monoclinic Pb3WO6 [#15]
functional: ML-r2SCAN+rVV10
remark: without LO-TO splitting
highest zone-center phonon: 864 cm-1

trigonal Co2NiC12 [#164], (11-22) slab
functional: ML-r²SCAN
work function: 4.71 eV

amorphous Si32H68 at 2.273 g/cm³
functional: ML-r2SCAN+rVV10
remark: a learned potential made the glass
formation energy: 0.13 eV/atom

AcCuZnP2 [P3m1], at 300 K
functional: ML-r²SCAN
isotopically pure lattice thermal conductivity: 3.8 W/(m K)

tetragonal ordered Cd0.5Zn0.5Te [#122], substitutional promethium impurity at the zinc site (Pm_Zn)
functional: ML-r2SCAN+rVV10 with HSE06 band edges
remark: further charges may be stable; 4f levels left out
transition level above valence band (+1/0): 1.84 eV

HfTiCu2Ge4 [Cm]
functional: ML-r²SCAN
shear modulus: 70 GPa

cubic Sr [#229], dilute-limit Ba incorporation
functional: ML-r²SCAN
heat of solution from its element: 0.45 eV

P-3m1 SrMg2Sb2(10-11) on Pnma YAlO3(001)
functional: ML-r2SCAN+rVV10 with HSE06 band edges
valence offset (film less substrate): 3.89 eV